Surrogate-model predictions

Formula & Method & Remark & Work of separation [J/m²] \\
\hline
face-centered cubic Ag(110) grown on cubic YN(100) & estimated r2SCAN+rVV10 & this method failed a lab check: work of separation & 1.1 \\
Al(111) on PdCoO2(01−12) (delafossite structure) & estimated r2SCAN+rVV10 & this method has passed no lab check, and failed one on pairs that react & 2.57 \\
I4/mmm Pt2Si(101) on I4/mcm Nb5Si3(110) & estimated r2SCAN+rVV10 & - & 4.13 \\
hexagonal Pt$_2$Si$_3$(10-10) grown on hexagonal WC(10-10) & estimated r2SCAN+rVV10 & - & 2.91 \\
cubic YPt$_3$(100) grown on rock-salt InTe(100) & estimated r2SCAN+rVV10 & - & 2.09 \\
hexagonal NiAs(10-10) grown on pyrochlore Bi$_2$Ir$_2$O$_7$(100) & estimated r2SCAN+rVV10 & - & 1.3 \\
rhombohedral CrGeTe$_3$(0001) grown on trigonal CaMg$_2$N$_2$(0001) & estimated r2SCAN+rVV10 & - & 0.51 \\
rhombohedral Bi$_4$Te$_3$(10-14) grown on hexagonal MgTe(10-10) & estimated r2SCAN+rVV10 & - & 0.52 \\
L12 HfIr$_3$(100) grown on TaN(10-11) [P-6m2] & estimated r2SCAN+rVV10 & - & 5.45 \\
orthorhombic ZrPtGe(001) grown on hcp Er(10-11) & estimated r2SCAN+rVV10 & - & 3.63 \\
hexagonal Ti$_2$AlC(0001) grown on rhombohedral Bi$_2$Te$_3$(0001) & estimated r2SCAN+rVV10 & this method failed a lab check: work of separation & 2.63 \\
magnesium indium sulfide (100)/copper zinc germanium sulfide (001) junction & estimated r2SCAN+rVV10 & - & 0.54 \\
fcc Au(100) grown on monoclinic NbSb$_2$(20-1) & estimated r2SCAN+rVV10 & - & 1.77 \\
Sr(001) bonded to Ga$_2$O$_3$(11−20) (corundum type) & estimated r2SCAN+rVV10 & this method failed a lab check: a work of adhesion's change between two substrates & 1.86 \\
orthorhombic CaBr$_2$(110) grown on cubic ScPtSb(110) & estimated r2SCAN+rVV10 & - & 0.58 \\
Fm-3m Pt(100) on P6/mmm YSi2(10-10) & estimated r2SCAN+rVV10 & - & 5.6 \\
Fm-3m Co(100) on Cmcm CrB(010) & estimated r2SCAN+rVV10 & - & 5.07 \\
rhombohedral Zr$_3$O(10-11) grown on cubic LiBr(100) & estimated r2SCAN+rVV10 & this method failed a lab check: work of separation & 0.69 \\
pyrite-type PdSb$_2$(100) grown on cubic NbO(100) & estimated r2SCAN+rVV10 & - & 2.38 \\
orthorhombic Ag$_5$SbS$_4$(010) grown on rhombohedral RbTmS$_2$(10-14) & estimated r2SCAN+rVV10 & - & 0.58 \\
C40 TaGe$_2$(0001) grown on tetragonal CoGa$_3$(111) & estimated r2SCAN+rVV10 & - & 2.32 \\
tetragonal CrO$_2$(110) grown on tetragonal Ga$_2$Te$_5$(100) & estimated r2SCAN+rVV10 & this method failed a lab check: work of separation & 0.54 \\
tetragonal Y$_2$BiO$_2$(001) grown on tetragonal Nb$_5$Si$_3$(110) & estimated r2SCAN+rVV10 & - & 2.61 \\
cubic SrO(100) grown on tetragonal CuBSe$_2$(110) & estimated r2SCAN+rVV10 & - & 0.35 \\
zircon-type TaBO$_4$(110) grown on orthorhombic YAlO$_3$(110) & estimated r2SCAN+rVV10 & - & 1.27 \\
hexagonal MnBi(10-10) grown on fcc Pt(110) & estimated r2SCAN+rVV10 & - & 3.45 \\
fcc Pd(111) grown on cubic Mo$_3$Ga(100) & estimated r2SCAN+rVV10 & - & 4.55 \\
P41212 Ti5Si4(001) on R-3m CuCrO2(1-102) & estimated r2SCAN+rVV10 & this method failed a lab check: work of separation & 1.86 \\
cubic TbHg(111) grown on cubic Ar(111) & estimated r2SCAN+rVV10 & this method failed a lab check: work of separation & 0.25 \\
tetragonal TiH$_2$(101) grown on cubic LiI(100) & estimated r2SCAN+rVV10 & this method failed a lab check: work of separation & 0.29 \\
R-3 CaSnF6(01-12) on Fm-3m Rb2Se(110) & estimated r2SCAN+rVV10 & - & 0.5 \\
tetragonal FeNi(100) grown on D03 LaMg$_3$(111) & estimated r2SCAN+rVV10 & - & 3.07 \\